The following values are all machine-learning estimates of the named functional's results, rather than calculations or measurements. Some random noise has been added.

Q: What is the ML-HSE06 hybrid DFT association energy (neutral defects, > 0 is attractive) for vanadium on Si's site next to interstitial Mn in diamond cubic Si (Fd-3m)? A: 1.5 eV.
For B<sub>i</sub>–Br<sub>Ge</sub> in zincblende Si<sub>0.5</sub>Ge<sub>0.5</sub> (F-43m, long-range-ordered alloy), we find the ML-HSE06 hybrid DFT association energy (isolated defects minus complex) for neutral pair from neutral constituents to be 3.8 eV.
This section concerns Zr on Ge's site next to interstitial Na in zinc-blende SiGe (F-43m, an ordered alloy), whose E_b (energy released on pairing) for neutral pair from neutral constituents in ML-HSE06 hybrid DFT is about 0.92 eV.
In the ML-HSE06 hybrid DFT description of an interstitial Al atom bound to the vacancy-dopant cluster Bi3V in diamond cubic Si (Fd-3m), the trapping energy (energy released when the neutral cluster binds one more neutral interstitial) is about 2.6 eV.
For a Cd dopant on a Ge site neighboring a P dopant on a Ge site in zinc blende Si0.5Ge0.5 (F-43m, ordered mixed crystal), the ML-HSE06 hybrid DFT binding energy Eb (neutral defects, positive means attraction) is 1.4 eV.
For reference, the ML-HSE06 hybrid DFT E_b (neutral defects, > 0 is attractive) for the (In_Si + Sn_Si) complex in zinc-blende SiGe (ordered mixed crystal) is about 0.2 eV.
The ML-HSE06 hybrid DFT incremental binding energy (separate cluster and interstitial minus the combined complex, all neutral) for an interstitial H atom bound to a dopant-vacancy complex of composition Sb3V in Si-I is 2.7 eV.
Within ML-HSE06 hybrid DFT, the pair binding energy (positive = bound) for neutral pair from neutral constituents for Zn_Si-Zn_Si in diamond cubic silicon comes to 1.2 eV.
Result for interstitial S attached to the vacancy-dopant cluster NV in diamond cubic silicon (Fd3̄m, cubic) (remark: all defects neutral), ML-HSE06 hybrid DFT level, interstitial trapping energy: 5.9 eV.
ML-HSE06 hybrid DFT total association energy (energy released when the vacancy and all dopants come together, all species neutral) for a vacant site bordered by two P and one B in substitutional positions in Si: 4.0 eV.
ML-HSE06 hybrid DFT predicts the complex binding energy (isolated defects minus complex) for neutral defects for the Ni-S pair (Ni_{Ge}–S_{i}) in zincblende GeSi (an ordered alloy) to be about 1.31 eV.
ML-HSE06 hybrid DFT predicts the binding energy (positive if they attract) (between neutral defects) for a Cl interstitial defect neighboring O at a substitutional site in Si to be about 2.9 eV.
The entry for a single Si3V defect in α-germanium after capturing an extra Li atom between lattice sites records the ML-HSE06 hybrid DFT incremental binding energy (separate cluster and interstitial minus the combined complex, all neutral) as 1.7 eV.
This section concerns a defect pair of a manganese interstitial and zinc at the germanium position in zincblende SiGe (ordered alloy structure), whose association energy for neutral pair from neutral constituents (isolated defects minus complex) in ML-HSE06 hybrid DFT is 1.92 eV.
Checked the ML-HSE06 hybrid DFT complex binding energy for neutral pair from neutral constituents (positive if bound) for the complex formed by substitutional Pt on the Si site and substitutional Zr on the Si site (Pt_{Si}–Zr_{Si}) in zincblende SiGe (an ordered alloy) and got about 1.1 eV.
